Surrogate-model predictions

compound, theory, remark, result
Pt(001)/LiYF4(112) (scheelite type), ML-estimated r2SCAN+rVV10, this method failed a lab check: a work of adhesion's change between two substrates, ideal work of separation (W_sep) 0.51 J/m²
film of YInO3(10-10) (P6_3cm) on PbS(100) (Fm-3m), ML-estimated r2SCAN+rVV10, -, separation work 0.73 J/m²
film of TmAu(110) (Pm-3m) on BaPbO3(121) (Imma), ML-estimated r2SCAN+rVV10, this method failed a lab check: work of separation, separation work 3.55 J/m²
film of W2B(211) (I4/mcm) on Ir(100) (Fm-3m), ML-estimated r2SCAN+rVV10, -, separation work 6.08 J/m²
film of NiSi(111) (Pnma) on FeRh(100) (Pm-3m), ML-estimated r2SCAN+rVV10, -, separation work 4.28 J/m²
film of RuO2(100) (P4_2/mnm) on MgSb2O6(001) (P4_2/mnm), ML-estimated r2SCAN+rVV10, this method failed a lab check: work of separation, separation work 1.42 J/m²
film of V2AlC(0001) (P6_3/mmc) on W2C(010) (Pbcn), ML-estimated r2SCAN+rVV10, -, separation work 5.47 J/m²
film of TaSi2(10-10) (P6_422) on AlInAs2(100) (P-4m2) [zincblende (110)], ML-estimated r2SCAN+rVV10, this method failed a lab check: work of separation, separation work 1.79 J/m²
film of BaNbO3(100) (Pm-3m) on VN(100) (Fm-3m), ML-estimated r2SCAN+rVV10, -, separation work 2.83 J/m²
I41/amd TaBO4(100) on P-3m1 SrMg2N2(0001), ML-estimated r2SCAN+rVV10, -, separation work 1.57 J/m²
Tl(0001)/MgGa2O4(001) (spinel type), ML-estimated r2SCAN+rVV10, this method failed a lab check: a work of adhesion's change between two substrates, ideal work of separation (W_sep) 0.52 J/m²
Mo(110)/Ta2B(101) (CuAl2 type), ML-estimated r2SCAN+rVV10, "this method has passed no lab check, and failed one on pairs that react", ideal work of separation (W_sep) 4.92 J/m²
film of YB6(110) (Pm-3m) on Ag(100) (Fm-3m), ML-estimated r2SCAN+rVV10, -, separation work 1.96 J/m²
Pnma La2TiO5(100) on I41/a SrZnF4(001), ML-estimated r2SCAN+rVV10, -, separation work 1.4 J/m²
Au(001)/HfO2(210) (polar orthorhombic hafnia structure), ML-estimated r2SCAN+rVV10, this method failed a lab check: a work of adhesion's change between two substrates, ideal work of separation (W_sep) 0.96 J/m²
film of TiRu(110) (Pm-3m) on LiBr(110) (Fm-3m), ML-estimated r2SCAN+rVV10, this method failed a lab check: work of separation, separation work 0.87 J/m²